A fitted model's guesses for materials that may not exist (not first-principles results).

| Formula | Space group | System | Theory | Remark | Result |
|---|---|---|---|---|---|
| Ca3Pt3AgGa4 | Pmmm | - | ML-r²SCAN | - | product of resistivity and electron mean free path along the least favourable axis 24.3 ×10⁻¹⁶ Ω m² |
| Zn$_{5}$FeNi$_{9}$Ru | P$\bar{4}$2m | - | ML-r²SCAN | - | absorption cross section per unit volume of a small sphere in water from 700 to 1350 nm 3.61 μm²/μm³ |
| CrGa$_{4}$ | Pmn2$_{1}$ | neutral vacancy on the Ga sublattice (VGa), at the Ga-rich extreme | ML-r²SCAN | - | net moment change 0.13 Bohr magnetons |
| Li$_{4}$RhIrSe$_{6}$ | C2 | - | ML-r2SCAN+U | - | spin-orbit-corrected formation energy per atom -0.86 eV atom⁻¹ |
| tetragonal Nd$_{2}$MoO$_{6}$ | I4$_{1}$/acd | - | ML-r²SCAN | - | phonon zero-point energy E$_{ZP}$ 64.5 meV/atom |
| Y$_{8}$PTe$_{4}$S$_{3}$ | R$\bar{3}$m | - | ML-HSE | - | estimated band-gap energy (incl. SOC) 0.00 eV |
| KLaTe$_{2}$(11$\bar{2}$0) contacted by BaMoO$_{3}$(110) | - | - | ML-r2SCAN+rVV10 with HSE06 band edges | this method failed a lab check | Schottky barrier Φ$_{p}$ 1.13 eV |
| VS$_{4}$ (vanadium tetrasulfide) | C2/c | - | ML-r2SCAN+rVV10 and PBEsol+U | - | highest polar longitudinal optical phonon frequency 552 1/cm |
| Al(111) on NaF(001) (rock salt structure) | - | - | ML-r2SCAN+rVV10 | this method failed a lab check | work of adhesion (limited to the metal's work of cohesion) 0.337 J/m2 |
| MnLuVO$_{6}$ | P$\bar{3}$1c | - | ML-r2SCAN+U shifted to the HSE06 gap | - | 589 nm absorption coefficient due to k-conserving transitions 0.0 per μm |
| BaSr$_{6}$CaTe$_{8}$ | P3 | for T = 300 K | ML-r2SCAN+rVV10 | - | median mean free path of heat carriers 31.5 nm |
| YBi$_{7}$Ge$_{8}$Te$_{20}$ | P3m1 | for T = 300 K | ML-r²SCAN | - | thermal diffusivity α (lattice only) 0.82 mm²/s |
| CaPtSb | P$\bar{6}$2m | - | ML-r²SCAN | - | ρλ product along the best axis 17.6 ×10⁻¹⁶ Ω m² |
| MgBe4Hg2Te3Se4 | C2/m | - | ML-HSE | - | estimated minimum direct band gap with spin-orbit coupling 1.99 eV |
| K2RhC2 | P-3m1 | - | ML-r²SCAN | - | sub-bandgap reflectance 0.179 |
| LiNaWS$_{4}$ | P2$_{1}$/m | - | ML-r2SCAN+rVV10 shifted to the HSE06 gap | - | birefringence at a wavelength of 589 nm 0.103 |
| Sr8HfTiAl6 | Pmm2 | - | ML-r²SCAN | - | absorption cross section per unit volume of a small sphere in water from 400 to 700 nm 24.6 μm²/μm³ |
| YCoGaGe3 | R3m | - | ML-r2SCAN+rVV10 | - | N(E$_{F}$) 0.354 per eV per atom |
| Ac$_{6}$Mg$_{4}$Se$_{6}$S$_{7}$ | C2/m | - | ML-r²SCAN | - | r2SCAN band gap without spin-orbit coupling 2.34 eV |
| hafnium monosilicide (210) (FeB type) with a zinc(0001) overlayer | - | - | ML-r2SCAN+rVV10 | this method failed a lab check | contact angle 0 deg |
| Ti$_{2}$TaAu$_{3}$ | P4/mmm | - | ML-r²SCAN | - | elastic anisotropy (universal index) 1.14 |
| Lu(OH)$_{2}$Cl | Pnma | - | ML-r2SCAN+rVV10 shifted to the HSE06 gap | - | birefringence at a wavelength of 589 nm 0.057 |
| ZnSeO | R3m | - | ML-HSE06+D3 | - | estimated minimum direct energy gap 1.89 eV |
| Zr$_{2}$Ni$_{2}$Rh$_{3}$ | C2/m | - | ML-r²SCAN | - | unscreened intraband plasma energy 3.56 eV |
| Ca$_{7}$Mg$_{16}$ | I$\bar{4}$2m | - | ML-r²SCAN | - | α$_{s}$ (opaque sample) 18.9 % |
| Mg3ScN3 | P31 | - | ML-r²SCAN | - | square of the largest thickness-shear coupling factor k 5.5 % |
| Tl2SrMo2O8 | P-4m2 | - | ML-r²SCAN | - | m$_{e}$* in the ab plane 1.82 m0 |
| LuScAg$_{2}$Pb$_{2}$Se$_{6}$ | P2$_{1}$/m | - | ML-r²SCAN | - | Poisson's ratio σ 0.313 |
| GdTeO4 | C2 | - | ML-r²SCAN | - | maximum longitudinal piezoelectric modulus e 0.91 C/m² |
| Hf$_{2}$TiN$_{4}$ | Cmcm | - | ML-r²SCAN | - | highest polar longitudinal optical phonon frequency 747 1/cm |
| Ca$_{3}$Bi$_{9}$Pd$_{3}$W$_{2}$Au | Cm | - | ML-r²SCAN | - | Debye temperature θ$_{D}$ 156 K |
| Hf$_{4}$TiN$_{4}$ | I4/m | - | ML-r²SCAN | - | vibrational free energy at 50 K 58.2 meV/atom |